Please note that all values here are machine-learned estimates of the indicated method's results, not actual calculations or measurements. Some random noise has been added.

In the ML-estimated HSE06 description of an extra Co atom between lattice sites held at a monovacancy with four C substituted in its first shell in Si (Fd-3m), the capture energy (drop in energy on adding one neutral interstitial to the neutral cluster) is 1.7 eV.
We report the ML-estimated HSE06 association energy (energy released on pairing, with all species neutral) for the nearest-neighbour configuration of a single Re atom replacing Si and substitutional Ba in silicon as about 2.40 eV.
The predicted complex binding energy (sum of the two neutral formation energies minus that of the neutral pair) for the 1NN complex of the Ni_i defect with substitutional S on the Si site in Si (Fd-3m), using ML-estimated HSE06, is about 0.75 eV.
The value we adopt for the ML-estimated HSE06 binding energy (separated minus paired, all defects neutral) of the B_Si substitutional defect paired with the Ga-on-Ge substitution at nearest-neighbour distance in SiGe is 0.4 eV.
Estimated association energy (energy released on pairing, with all species neutral) for the first-neighbour pair formed by a vacancy on the Si sublattice and a single Sc atom replacing Ge in SiGe, ordered as zinc blende (the real alloy is random) (ML-estimated HSE06): about 3.4 eV.
Density functional theory with ML-estimated HSE06 puts the vacancy-dopant cluster binding energy (amount by which the neutral cluster lies below all its isolated neutral parts) for the vacancy-dopant cluster Ge3TeV in Si at about 4.44 eV.
Based on ML-estimated HSE06, the binding energy (energy released when two neutral defects form a neutral pair) for interstitial Ta and the Ta_i defect on neighbouring sites in Ge (Fd-3m) is estimated at 1.5 eV.
Entry for a complex of Mn on the Si sublattice and Se substituting for Ge at nearest-neighbour separation in SiGe, ordered as zinc blende (the real alloy is random) (remark: all defects neutral): ML-estimated HSE06 pair binding energy = 2.4 eV.
